Machine-learning estimates, not calculations

calcium fluoride (space group #225), Ba hopping between interstitial positions, fluorite-type, charge state +2
functional: estimated DFT (r2SCAN)
migration barrier: 2.46 eV

zirconia (space group #137), I hopping between interstitial positions, tetragonal, charge state -1
functional: ML-estimated DFT (r2SCAN)
migration barrier: 1.09 eV

SiC (space group P63mc), In migration by the vacancy mechanism, 4H, on Si's site, paired with a vacancy of Si, charge +1
functional: surrogate DFT (r2SCAN)
migration barrier: 6.15 eV

Cu2O (space group Pn-3m), As migration by the interstitial mechanism, cuprite, charge -1
functional: ML-predicted DFT (r2SCAN)
migration barrier: 0.59 eV

lithium tantalate (space group #161), As hopping between interstitial positions, rhombohedral, charge state +5
functional: ML-estimated DFT (r2SCAN)
migration barrier: 2.42 eV

nickel monosilicide (space group #62), C–vacancy pair moving on the Si sublattice, orthorhombic
functional: estimated DFT (r2SCAN)
migration barrier: 1.32 eV

scandium oxide (space group #206), W hopping between interstitial positions, bixbyite, charge state +2
functional: surrogate DFT (r2SCAN)
migration barrier: 2.33 eV

alumina (space group #167), Zr hopping between interstitial positions, corundum, charge state 0
functional: ML-hybrid DFT (HSE06)
migration barrier: 2.26 eV

beryllium oxide (space group #186), Hf–vacancy pair moving on the Be sublattice, wurtzite, charge state -2
functional: ML-DFT (r2SCAN)
migration barrier: 2.4 eV

Ga2O3 (space group C2/m), Mn migration by the interstitial mechanism, β-phase, charge +4
functional: ML-estimated DFT (r2SCAN)
migration barrier: 1.24 eV

AlN (space group P63mc), I migration by the vacancy mechanism, wurtzite, on N's site, paired with a vacancy of N, charge +1
functional: estimated DFT (r2SCAN)
migration barrier: 5 eV